Surrogate-model predictions

Formula, Space group, System, Method, Result
CoSi2, Fm-3m, "H migration by the vacancy mechanism, fluorite-type, on Co's site, paired with a vacancy of Co", ML-predicted r2SCAN, migration energy 2.31 eV
HfSiO4, I41/amd, "Te_O + V_O complex [0], zircon-type", ML-estimated r2SCAN, energy barrier for diffusion (excluding formation) 4.42 eV
Ge (germanium), -, "vacancy-assisted diffusion of substitutional vanadium on Ge sites, charge state -1", ML-predicted DFT-HSE06, migration barrier 1.42 eV
ZrO2, P21/c, "interstitial Co atom [0], monoclinic", ML-r2SCAN, migration barrier 2.05 eV
TiSi2, Fddd, "iron hopping via vacancies, C54, on Si's site, paired with a vacancy of Si", ML-estimated r2SCAN, long-range migration barrier 1.27 eV
3C-SiC, -, Bi on Si moving with a neighbouring V_Si with charge +3, ML-predicted HSE06, diffusion barrier 7.47 eV
HfO2, Pca21, "As migration by the interstitial mechanism, polar orthorhombic, charge +3", ML-r2SCAN, migration energy 2.15 eV
zinc-blende cadmium telluride, -, "migration of the vanadium interstitial, q = +1", estimated HSE, migration barrier 0.77 eV
SiGe, F-43m, "Pd migration by the interstitial mechanism, ordered zinc-blende, charge +1", ML-predicted r2SCAN, migration energy 0.37 eV
GaP, F-43m, "I migration by the vacancy mechanism, zinc-blende, on P's site, paired with a vacancy of P, charge +1", ML-r2SCAN, activation energy for migration 2.96 eV
GaN, P63mc, "Ti migration by the interstitial mechanism, wurtzite, charge +4", ML-predicted r2SCAN, activation energy for migration 1.77 eV
TiO2, -, "Cl_int carrying total charge +3, anatase", ML-predicted r2SCAN, migration barrier 1.45 eV
AlAs, F-43m, "Sn interstitial in charge state +1, zinc-blende", surrogate r2SCAN, rate-limiting migration barrier 1.28 eV
ZnSe, F-43m, "vacancy-mediated Sc diffusion, zinc-blende, on Zn's site, paired with a vacancy of Zn, charge -1", estimated r2SCAN, activation energy for migration 1.44 eV
TiC, Fm-3m, "K_C + V_C complex, rock-salt", ML-predicted r2SCAN, migration barrier 4.35 eV
Si2N2O, Cmc21, "mobile interstitial Mo with charge 0, orthorhombic", ML-r2SCAN, kinetic barrier to long-range diffusion 0.55 eV
SnO2, P42/mnm, "interstitial Fe diffusion, rutile, charge +2", ML-predicted r2SCAN, energy barrier for diffusion (excluding formation) 0.64 eV
Sc2O3, -, "+2 state of Ta interstitial, bixbyite", ML-predicted r2SCAN, migration barrier 2.32 eV
C, -, "interstitial Sc atom, q = +3, diamond-cubic", ML-r2SCAN, migration barrier 2.25 eV
In2O3, -, "C atom at an interstitial site in the +4 charge state, bixbyite", estimated r2SCAN, kinetic barrier to long-range diffusion 1.77 eV
bulk 2H-WS2, -, As_i carrying total charge -1, estimated r2SCAN, migration barrier 0.9 eV
ZnS, -, "W on interstitial sites in the +2 charge state, zinc-blende", surrogate HSE06, migration barrier 1.23 eV
rutile GeO2, -, Ge-site Be with an adjacent Ge vacancy with charge -6, surrogate HSE06, migration barrier 2.2 eV
α-quartz SiO2, -, diffusing Ag interstitials in charge state +2, ML-estimated r2SCAN, migration barrier 0.2 eV